AlGeP [P3m1], P vacancy; ML-r2SCAN with HSE06 band edges (remark: further charges may be stable); (0/1-) CTL above the VBM: 0.65 eV
Li2MgBr4 [Cmmm], Fe substitutional on Li; ML-r2SCAN with HSE06 band edges (remark: further charges may be stable); (0/1-) CTL above the VBM: 5.12 eV